Values estimated by a neural network (not calculations):

Calculations on trigonal Sc9In3N2 [P-3m1, no. 164] with ML-DFT-r2SCAN yield a bulk modulus B_0 of 90 GPa.
With ML-DFT-r2SCAN, we obtain for monoclinic W6MoReB16 [Cm, no. 8] a bulk modulus B_0 of 330 GPa.
With ML-DFT-r2SCAN, we obtain for Ir2HfGa [I4/mmm] a bulk modulus B_0 of 239 GPa.
With ML-DFT-r2SCAN, we obtain for tetragonal Ba5Ni [P4/mmm, no. 123] a bulk modulus B_0 of 11 GPa.
Calculations on In35BMo4Ir28Pt7 [I4/mmm] with ML-DFT-r2SCAN yield a bulk modulus B_0 of 183 GPa.
With ML-DFT-r2SCAN, we obtain for orthorhombic MgSrS2 [Pna2_1, no. 33] a bulk modulus B_0 of 46 GPa.
With ML-DFT-r2SCAN, we obtain for Ce3Mo3W2N8 [P31m] a bulk modulus B_0 of 252 GPa.
With ML-r2SCAN+rVV10, we obtain for monoclinic C12H12CdI2N2 [C2/c, no. 15] a bulk modulus B_0 of 12 GPa.